Estimates for ideal, clean interfaces

ML-estimated r²SCAN+rVV10 gives SrWO4(001) with a Bi2SiO5(110) overlayer a work per unit area to separate the interface into two free surfaces of 0.53 J m⁻². ML-estimated r²SCAN+rVV10 predicts that Sb(0001) with a Ti6O(0001) overlayer has a work per unit area to separate the interface into two free surfaces of 1.95 J m⁻². ML-estimated r²SCAN+rVV10 predicts that Pmmn Ag3Sn(001) on P63/mmc Ti2AlN(10-10) has a work per unit area to separate the interface into two free surfaces of 1.97 J m⁻². ML-estimated r²SCAN+rVV10 gives the Nb(110)–ZrSi(111) (FeB structure) interface (remark: this method has passed no lab check, and failed one on pairs that react) a reversible work per unit area to separate the interface into two free surfaces of 3.81 J m⁻². ML-estimated r²SCAN+rVV10 gives PbI2(0001) [4H polytype] with a ScSe(100) overlayer (remark: this method failed a lab check: work of separation) a work per unit area to separate the interface into two free surfaces of 0.36 J m⁻². ML-estimated r²SCAN+rVV10 predicts that Bi2GeO5(100) with a Fe4N(100) overlayer (remark: this method failed a lab check: work of separation) has a work per unit area to separate the interface into two free surfaces of 3.13 J m⁻². ML-estimated r²SCAN+rVV10 gives TlAlF4(001) with a Pb(110) overlayer (remark: this method failed a lab check: work of separation) a work per unit area to separate the interface into two free surfaces of 0.33 J m⁻². ML-estimated r²SCAN+rVV10 gives Fm-3m Ni(100) on Pm-3m NdCd(110) a work per unit area to separate the interface into two free surfaces of 3.38 J m⁻². ML-estimated r²SCAN+rVV10 predicts that the Li(110)–Ta-ended TaB2(0001) (aluminium diboride structure) interface (remark: this method has passed no lab check, and failed one on pairs that react) has a reversible work per unit area to separate the interface into two free surfaces of 2.42 J m⁻². ML-estimated r²SCAN+rVV10 gives CdSnP2(110) with a RuAl(110) overlayer (remark: this method failed a lab check: work of separation) a work per unit area to separate the interface into two free surfaces of 2.51 J m⁻². ML-estimated r²SCAN+rVV10 gives P4/mmm FePt(101) on I4/mcm W5Si3(101) a work per unit area to separate the interface into two free surfaces of 4.3 J m⁻². ML-estimated r²SCAN+rVV10 predicts that the La(111)–SiC(10−10) (4H structure) interface (remark: this method failed its lab check) has a reversible work per unit area to separate the interface into two free surfaces of 3.33 J m⁻². ML-estimated r²SCAN+rVV10 gives Lu2Ti2O7(100) with a NdTe(100) overlayer (remark: this method failed a lab check: work of separation) a work per unit area to separate the interface into two free surfaces of 1.14 J m⁻². ML-estimated r²SCAN+rVV10 predicts that Bi4Si3O12(110) with a hexagonal NbN(10-10) overlayer (remark: this method failed a lab check: work of separation) has a work per unit area to separate the interface into two free surfaces of 1.08 J m⁻². ML-estimated r²SCAN+rVV10 predicts that tetragonal HfO2(001) with a BaAg2(011) overlayer (remark: this method failed a lab check: work of separation) has a work per unit area to separate the interface into two free surfaces of 0.93 J m⁻². ML-estimated r²SCAN+rVV10 gives P63/mmc Ta3AlC2(0001) on Pnma GeS(100) (remark: this method failed a lab check: work of separation) a work per unit area to separate the interface into two free surfaces of 2.72 J m⁻².